## K4TlVMo2O12 (space group P-1), T = 300 K
ML-r2SCAN meta-GGA results
k_L (no isotope scattering): 0.60 W/m·K

## K4Te5F6Cl12(01-12) slab (space group R-3)
ML-r2SCAN meta-GGA results
surface energy: 0.09 J m-2

## cubic GaSb(110) with a tetragonal NbTe4(100) overlayer
ML-r2SCAN+rVV10 results
remark: this method failed a lab check
work of separation: 0.46 J m-2

## Al0.875Ga0.125As0.5Sb0.5/GaAs0.3125P0.6875 on InP(001)
ML-HSE06 + spin-orbit coupling results
remark: this method failed a lab check
VBO (Al0.875Ga0.125As0.5Sb0.5 − GaAs0.3125P0.6875): -0.03 eV